{"formula": "amorphous Si–Nb–O–N (28.8 at.% Si, 7.2 at.% Nb, 41 at.% O and 23 at.% N)", "xc": "ML-r2SCAN+rVV10", "remark": "a learned potential made the glass", "energy of formation ΔEf [eV per atom]": -2.2}
{"formula": "In0.5Ga0.5As0.9375P0.0625/In0.375Ga0.625As0.5625P0.4375 heterojunction, strained to GaAs (001)", "xc": "ML-HSE06 with spin–orbit coupling", "remark": "this method failed a lab check", "conduction band step from In0.5Ga0.5As0.9375P0.0625 to In0.375Ga0.625As0.5625P0.4375 [eV]": 0.2}